Estimated by a model fitted to DFT

LaCu2(10-10)/Zr2Si(101) interface
functional: ML-r²SCAN+rVV10
interface separation energy: 3.22 J/m²

hexagonal La(0001)/CuMnAs(100) interface
functional: ML-r²SCAN+rVV10
interface separation energy: 2.55 J/m²

I4/mmm Mn2Au(001) on P63mc MgTe(10-10)
functional: ML-r²SCAN+rVV10
remark: this method failed a lab check: work of separation
interface separation energy: 1.04 J/m²

LuIr2(110)/SnSe(100) (Pnma) interface
functional: ML-r²SCAN+rVV10
remark: this method failed a lab check: work of separation
interface separation energy: 2.32 J/m²